Approximate values from a learned model for real and hypothetical materials.

Si4Ge4Os6PdRu (space group R3), temperature: 300
functional: ML-r²SCAN
mean lattice thermal conductivity with one isotope of each element at 300 K by the Boltzmann equation in r2SCAN: 5.3 W/(m K)

Mg9Fe2P8 (space group Cc, no. 9)
functional: ML-r²SCAN
predicted band gap: 0.32 eV